Approximate values: calculated results with some random noise added.

For a system consisting of a defect pair of a Ta atom occupying a Zr lattice site and a N atom occupying an O lattice site in monoclinic ZrO2 (remark: N_O–Ta_Zr(+6) may not be converged), the approximate r2SCAN binding energy (positive if they attract) (N_O(+5) + Ta_Zr(+1) → N_O–Ta_Zr(+6)) is -1.3 eV.
Density functional theory with approximate r2SCAN puts the lowest energy found relative to the nearest pair (charge -1, 4.54 Å apart) for Y on Hf's site next to Zr on Hf's site in monoclinic HfO2 (P21/c) at -0.01 eV.
In the approximate r²SCAN+rVV10 with HSE06 band edges description of the 2D heterostructure In2Se3-tet/In2Se3-oct (remark: unreliable, as it has next to no gap), the electron barrier from the lower sheet into the upper is about 1.12 eV.
With the approximate HSE06+SOC functional, the hole barrier from the first layer into the second for In0.6875Al0.3125As0.25P0.75/InP on InP(110) works out to 0.0 eV.
